Compound; Method; Remark; Modulus of elasticity in tension [GPa]
amorphous germanium-silicon-selenium (39 at.% Ge, 20 at.% Si and 41 at.% Se); ML-r²SCAN+rVV10; a learned potential made the glass; 40.5
amorphous titanium-antimony-sulfur (10 at.% Ti, 12 at.% Sb and 78 at.% S); ML-r²SCAN+rVV10; a learned potential made the glass; 17.4
a-Mg52.4B5.2O6.8N35.6; ML-r²SCAN+rVV10; a learned potential made the glass; 106
amorphous zinc-selenium-sulfur (27 at.% Zn, 51 at.% Se and 22 at.% S); ML-r²SCAN+rVV10; a learned potential made the glass; 23.5
a-Ti16.3Ga8.7Si5.2Ge4.5O65.2; ML-r²SCAN+rVV10; a learned potential made the glass; 93
amorphous Ti47Hf27Ta26 oxide; ML-r²SCAN+rVV10; a learned potential made the glass; 118
a-Hf14.5Al10.8Ta8.4O66.3; ML-r²SCAN+rVV10; a learned potential made the glass; 136
amorphous silicon-nitrogen-oxygen-hydrogen (72 at.% Si, 12 at.% N, 7 at.% O and 9 at.% H, ρ = 2.280 g/cm³); ML-r²SCAN+rVV10; a learned potential made the glass; 106
amorphous germanium-arsenic-selenium (32 at.% Ge, 54 at.% As and 14 at.% Se); ML-r²SCAN+rVV10; a learned potential made the glass; 39.5
a-ITZO (Zn:Sn:In = 42:35:23); ML-r²SCAN+rVV10; a learned potential made the glass; 112
amorphous arsenic-antimony (24 at.% As and 76 at.% Sb); ML-r²SCAN+rVV10; a learned potential made the glass; 30.7
a-In33.1Mg3.1W2.7O61; ML-r²SCAN+rVV10; a learned potential made the glass; 104